Rough figures, taken from calculations and perturbed at random.

The approximate DFT-r2SCAN value of the activation energy for diffusion for diffusion of Cu-site Zr via Cu vacancies in fcc copper (Fm3̄m, No. 225) is about 2.07 eV.
For N on Si's site in diamond cubic Si (Fd-3m), the transition level ε(1+/0) measured from the VBM expected from approximate DFT-HSE06 is about 0.56 eV.
Using approximate PBE0, we find that the transition level ε(2−/4−) measured from the VBM for Si on N's site next to Si on N's site in β-Si3N4 (P63/m) (remark: Si_N–Si_N(-4) may not be converged; some electrons of Si_N–Si_N(-4) may be the host's own) is about 6.0 eV.
We consider N vacancy in Si2N2O (Cmc21) (remark: v_N can rearrange into a lower defect; at or just beyond a band edge in HSE06), for which the approximate PBE0 transition level ε(2−/3−) measured from the VBM is about 7.0 eV.
For Sn_Si at the a-Ti₀.₃₃(Si,Ge)0.67/Si₀.₅Ge₀.₅ interface (sample 3, plane 4, site 2, coordinated by 4 Si), the approximate r2SCAN (VASP, relaxed, spin orbit: False) ΔE_seg (bulk reference) is -0.12 eV.
The approximate DFT-r2SCAN value of the highest saddle-point energy for solute jumps for diffusion of O-site N via O vacancies in polar orthorhombic hafnium dioxide (Pca2₁, No. 29, q = -1) (remark: The program warned of excitonic_instability at the lowest form or on the highest hop, so an electronic state may not be the lowest; At the highest saddle the closed shell isn't the lowest electronic state; If the spin changes on the way, to 2 unpaired electrons, the barrier in HSE06 could be as low as 3.03 eV) is 3.27 eV.
